These calculated values have been blurred a little, so none is exact

Compound & Space group & System & Theory & Transition level ε(-/3-) measured from the VBM [eV] \\
\hline
HfZrO4 (hafnium zirconate) & Pc & C–La defect pair (CO–LaZr), ordered alloy & approximate hybrid DFT (HSE06) & 3.9 \\